Surrogate-model predictions

wurtzite GaN, Cu interstitial directly beside one Br atom in place of a host N atom
functional: ML-predicted HSE06
binding energy (positive if they attract) (Fermi level at the valence band's top): -1.37 eV

fluorite CaF2, Li_i defect paired with the K interstitial at nearest-neighbour distance
functional: surrogate HSE06
binding energy with the Fermi level at the conduction band's bottom: 0.59 eV

zircon (ZrSiO4), Li substituting for Zr next to Lu substituting for Zr
functional: ML-estimated HSE06
binding energy associated with Li_Zr(+1) + Lu_Zr(0) → Li_Zr–Lu_Zr(+1): 0.77 eV

monoclinic ZrO2 (space group P21/c), Si at a site normally held by Zr next to an extra Ni atom between lattice sites
functional: ML-HSE06
binding energy (positive if they attract) (Si_Zr(0) + Ni_i(+3) → Si_Zr–Ni_i(+3)): 1.32 eV

monoclinic HfO2 (space group P21/c), Cu_i-K_i complex
functional: surrogate HSE06
binding energy of the pair in charge state +2: -0.02 eV

2H-WSe2 (space group P63/mmc), Re_W substitution paired with a Li_i interstitial
functional: ML-predicted HSE06
binding energy associated with Re_W(+1) + Li_i(+1) → Re_W–Li_i(+2): -0.53 eV

rutile GeO2 (space group P42/mnm), Cd on Ge's site next to In on Ge's site
functional: ML-estimated HSE06
binding energy at E_F = the conduction band's bottom: -0.85 eV

wurtzite ZnO, Zn interstitial beside Y in place of one Zn atom
functional: surrogate HSE06
binding energy when E_F lies at the valence band's top: -0.9 eV